Estimated by a model fitted to DFT

Crystal  Space group  System  Functional  Binding energy (positive if they attract) (Re_Hf(0) + Ti_Hf(0) → Re_Hf–Ti_Hf(0)) [eV]
monoclinic HfO2  P21/c  Re on Hf's site next to Ti on Hf's site  ML-estimated hybrid DFT (HSE06)  0.26